Estimates, from a fitted model

# ML-estimated fundamental gap [electron volts]; ML-estimated Debye θ [K]
ZnPS4, 3.08 262
Tb2HfSe5, 0.82 240
V0.3P0.7Bi2Se6, 0.88 151
PIO, 2.88 160
In0.83Y0.17N, 1.52 382
rhombohedral Ba6Os1.5Ru0.5ON6 [R-3, rhombohedral], 0.38 219
Zn0.799Co0.141Fe0.01Cr0.05O, 3.14 437
O7V1.8P0.2Sc2, 1.77 567
Ti0.99B0.01O2, 3.23 734
NiTl2As4C4, 1.52 173
TeMo3S7I6, 1.27 145
SrLaCuS3, 2.44 281
CaH0.15Br1.85 [P42/mnm], 6.34 184
Y2Ag4Se5, 1.50 198
Rb2SeO2, 3.20 203
Ge0.01Pb0.9Se0.99S0.1, 0.34 160
SnB2Cl2O3, 4.10 351
RbNdSe0.12S1.88, 3.44 255
Na2HgSi2S6, 2.92 221
hexagonal Mg0.99Ca0.01O [P6_3mc, hexagonal], 7.65 920
Hf0.5Ti0.5Se2, 0.31 208
BaNdCrO4, 2.82 430
Pd0.5Pt0.5Se2, 0.69 208
orthorhombic TbLuS3Cu [Pnma, orthorhombic], 1.97 273
Tl2NiC4P4, 1.75 193
AsOF, 4.80 214
PbSe0.96Te0.04, 0.20 168
orthorhombic HoV5S14 [Pnma, orthorhombic], 0.73 303
BaZn0.75Cd0.25SbF, 0.82 219
Cs2.91Rb0.09AlTe3, 2.80 111
K2GeSe4Hg, 2.27 163
TiGa4GeSe9, 1.50 221